ML estimates for materials that may not exist (not calculations):

Calculations on a-Al₀.₈Si₀.₂O₀.₉₇N₀.₄₂ on top of 4H-SiC with ML-r2SCAN with hybrid band edges (remark: a learned potential made the glass; this method failed a lab check) yield a conduction band offset (insulator relative to the semiconductor) of 0.97 eV.
With ML-r2SCAN with hybrid band edges, we obtain for a-TaYO₄ on top of 1L-MoS₂ (remark: a learned potential made the glass; this method failed a lab check) a conduction band offset (insulator relative to the semiconductor) of 2.24 eV.
With ML-r2SCAN with hybrid band edges, we obtain for a-Lu₂Hf₂O₇ on top of Si (remark: a learned potential made the glass; this method failed a lab check) a conduction band offset (insulator relative to the semiconductor) of 1.68 eV.
With ML-r2SCAN with hybrid band edges, we obtain for a-Al₀.₉Ca₀.₁O₁.₄₅ on top of 4H-SiC (remark: a learned potential made the glass; this method failed a lab check) a conduction band offset (insulator relative to the semiconductor) of 0.91 eV.
Calculations on a-Ta₀.₈Sr₀.₂O₂.₂ on top of 1L-WS₂ with ML-r2SCAN with hybrid band edges (remark: a learned potential made the glass; this method failed a lab check) yield a conduction band offset (insulator relative to the semiconductor) of 1.24 eV.
With ML-r2SCAN with hybrid band edges, we obtain for amorphous La0.8Al0.2O1.5 on 4H-SiC (remark: a learned potential made the glass; this method failed a lab check) a conduction band offset (insulator relative to the semiconductor) of 0.51 eV.
Calculations on amorphous P0.8Hf0.2O2.4 on 4H-SiC with ML-r2SCAN with hybrid band edges (remark: a learned potential made the glass; this method failed a lab check) yield a conduction band offset (insulator relative to the semiconductor) of 4.10 eV.
Calculations on a-Dy₀.₈Ba₀.₂O₁.₄ on top of InP with ML-r2SCAN with hybrid band edges (remark: a learned potential made the glass; this method failed a lab check; 4f levels left out) yield a conduction band offset (insulator relative to the semiconductor) of 2.18 eV.
With ML-r2SCAN with hybrid band edges, after melting in r2SCAN, we obtain for a-Zr₀.₇Si₀.₃O₂ on top of Ge₇Sn (remark: this method failed a lab check) a conduction band offset (insulator relative to the semiconductor) of 2.97 eV.
With ML-r2SCAN with hybrid band edges, we obtain for a-La₀.₉Sc₀.₁O₁.₀₉N₀.₂₇ on top of 1L-WSe₂ (remark: a learned potential made the glass; this method failed a lab check) a conduction band offset (insulator relative to the semiconductor) of 2.33 eV.
With ML-r2SCAN with hybrid band edges, we obtain for a-Zr₀.₆Ti₀.₄O₁.₂₂N₀.₅₂ on top of 4H-SiC (remark: a learned potential made the glass; this method failed a lab check) a conduction band offset (insulator relative to the semiconductor) of -0.69 eV.
With ML-r2SCAN with hybrid band edges, we obtain for a-TiHfO₄ on top of 4H-SiC (remark: a learned potential made the glass; this method failed a lab check) a conduction band offset (insulator relative to the semiconductor) of -0.01 eV.
Calculations on amorphous Si0.8Ba0.2O1.8 on GaN with ML-r2SCAN with hybrid band edges (remark: a learned potential made the glass; this method failed a lab check) yield a conduction band offset (insulator relative to the semiconductor) of 3.20 eV.
Calculations on a-Zr₀.₉Zn₀.₁O₁.₉ on top of 4H-SiC with ML-r2SCAN with hybrid band edges (remark: a learned potential made the glass; this method failed a lab check) yield a conduction band offset (insulator relative to the semiconductor) of 0.33 eV.
With ML-r2SCAN with hybrid band edges, we obtain for a-Al₀.₇Sc₀.₃N on top of GaN (remark: a learned potential made the glass; this method failed a lab check) a conduction band offset (insulator relative to the semiconductor) of 0.79 eV.
Calculations on a-Nb₀.₈Zr₀.₂O₂.₄ on top of GaSb with ML-r2SCAN with hybrid band edges (remark: a learned potential made the glass; this method failed a lab check) yield a conduction band offset (insulator relative to the semiconductor) of 0.82 eV.
Calculations on amorphous Hf0.8Zr0.2O1.22N0.52 on InAs with ML-r2SCAN with hybrid band edges (remark: a learned potential made the glass; this method failed a lab check) yield a conduction band offset (insulator relative to the semiconductor) of 2.58 eV.
Calculations on a-Al₀.₅Si₀.₅O₁.₅N₀.₁₇ on top of 1L-WSe₂ with ML-r2SCAN with hybrid band edges (remark: a learned potential made the glass; this method failed a lab check) yield a conduction band offset (insulator relative to the semiconductor) of 1.66 eV.
With ML-r2SCAN with hybrid band edges, after melting in r2SCAN, we obtain for a-Pt₀.₆Al₀.₄O₁.₁N₀.₄₇ on top of Si (remark: this method failed a lab check) a conduction band offset (insulator relative to the semiconductor) of 0.53 eV.
Calculations on a-Al₀.₇Nb₀.₃O₁.₈ on top of InGaP₂ with ML-r2SCAN with hybrid band edges (remark: a learned potential made the glass; this method failed a lab check) yield a conduction band offset (insulator relative to the semiconductor) of 1.44 eV.
With ML-r2SCAN with hybrid band edges, we obtain for amorphous Zr0.7Ca0.3O1.7 on 4H-SiC (remark: a learned potential made the glass; this method failed a lab check) a conduction band offset (insulator relative to the semiconductor) of 0.31 eV.
Calculations on amorphous Ta0.9In0.1O2.06N0.23 on GaN with ML-r2SCAN with hybrid band edges (remark: a learned potential made the glass; this method failed a lab check) yield a conduction band offset (insulator relative to the semiconductor) of 0.93 eV.
With ML-r2SCAN with hybrid band edges, we obtain for a-Ta₀.₈Nb₀.₂O₂.₅ on top of 4H-SiC (remark: a learned potential made the glass; this method failed a lab check) a conduction band offset (insulator relative to the semiconductor) of 0.15 eV.
With ML-r2SCAN with hybrid band edges, we obtain for amorphous Ba0.7Mg0.3O1 on Ga2AsSb (remark: a learned potential made the glass; this method failed a lab check) a conduction band offset (insulator relative to the semiconductor) of 1.83 eV.